Estimated by a model fitted to DFT

surrogate HSE06 predicts that Hf_Al-La_Al in wurtzite aluminium nitride (P63mc) (remark: shallow levels aren't counted) has a charge-state transition level (2+/+) referenced to the VBM of 0.14 eV. estimated HSE06 predicts that Li on Si's site next to P on N's site in β-Si3N4 (P63/m) (remark: shallow levels aren't counted) has a charge-state transition level (+/0) referenced to the VBM of 1.97 eV.